Estimates from a network trained on simulations for known or invented materials:

ML-r2SCAN gives melt-quenched amorphous W₃₂Au₃₀Zr₁₉Co₁₉ (at.%) (remark: a learned potential made the glass) a formation energy of 0.10 eV/atom.
ML-r2SCAN+rVV10 predicts that glassy As₃₄Te₃₇Se₂₉ (at.%) (remark: a learned potential made the glass) has a formation energy of 0.06 eV/atom.
ML-r2SCAN+rVV10 predicts that glassy (Lu₂O₃)₀.₄₄₉(GeO₂)₀.₄₀₆(CaO)₀.₁₄₅ (remark: a learned potential made the glass) has a formation energy of -3.11 eV/atom.
ML-r2SCAN+rVV10 predicts that amorphous In80Ga11Ge5Al4 oxide (remark: a learned potential made the glass) has a formation energy of -1.86 eV/atom.
ML-r2SCAN+rVV10 predicts that glassy In₂₆Sb₂₁Se₄₄S₉ (at.%) (remark: a learned potential made the glass) has a formation energy of -0.37 eV/atom.
ML-r2SCAN+rVV10 gives glassy (Ga₂O₃)₀.₅₆₅(ZrO₂)₀.₂₂₆(SiO₂)₀.₁₆₁(Bi₂O₃)₀.₀₄₈ (remark: a learned potential made the glass) a formation energy of -2.33 eV/atom.
ML-r2SCAN+rVV10 gives glassy (Al₂O₃)₀.₄₆₄(P₂O₅)₀.₃₅₅(SiO₂)₀.₁₈₂ (remark: a learned potential made the glass) a formation energy of -2.86 eV/atom.
ML-r2SCAN+rVV10 predicts that glassy Si₀.₅₅Y₀.₃Al₀.₁₅O₁.₃₃₅N₀.₂₉₃ (remark: a learned potential made the glass) has a formation energy of -2.92 eV/atom.
ML-r2SCAN+rVV10 predicts that glassy C₄₀H₆₀ (2.347 g/cc) (remark: a learned potential made the glass) has a formation energy of 0.08 eV/atom.
ML-r2SCAN+rVV10 predicts that glassy Na₈Sb₈Te₈₄ (at.%) (remark: a learned potential made the glass) has a formation energy of 0.03 eV/atom.
ML-r2SCAN+rVV10 gives glassy Al-Si-O-N (cation ratio Al:Si = 77:23, N/(N+O) = 0.13) (remark: a learned potential made the glass) a formation energy of -2.87 eV/atom.
ML-r2SCAN+rVV10 gives glassy (Nb₂O₅)₀.₇₃₉(GeO₂)₀.₂₆₁ (remark: a learned potential made the glass) a formation energy of -2.68 eV/atom.